Estimates for ideal, clean interfaces

Within surrogate r2SCAN+rVV10, chrome carbide (001) grown on 4H silicon carbide (10-10) (remark: this method failed a lab check: work of separation) is found to have an interfacial work of separation of 3.64 J m⁻².
P6422 TaSi2(10-11) on I-42m Ag2BaGeS4(100) was studied in surrogate r2SCAN+rVV10 (remark: this method failed a lab check: work of separation), where its interfacial work of separation equals 1.32 J m⁻².
wurtzite copper(I) iodide (0001)B grown on lead bromide (001) was studied in surrogate r2SCAN+rVV10, where its interfacial work of separation equals 0.21 J m⁻².
tantalum nitride (10-10) [P-6m2] grown on Pd4Se(100) was studied in surrogate r2SCAN+rVV10, where its interfacial work of separation equals 2.13 J m⁻².
Within surrogate r2SCAN+rVV10, the interface between cerium(001) and aluminium diboride-type scandium diboride (10−11) (remark: this method has passed no lab check, and failed one on pairs that react) is found to have an interfacial work of separation of 2.49 J m⁻².
Within surrogate r2SCAN+rVV10, Pm-3m ScRh3(110) on P6/mmm SrAg5(10-10) is found to have an interfacial work of separation of 2.59 J m⁻².
Fm-3m Rh(110) on F-43m ZnS(100) was studied in surrogate r2SCAN+rVV10 (remark: this method failed a lab check: work of separation), where its interfacial work of separation equals 2.17 J m⁻².
zirconium nitride (100) grown on yttrium phosphide (100) was studied in surrogate r2SCAN+rVV10, where its interfacial work of separation equals 1.2 J m⁻².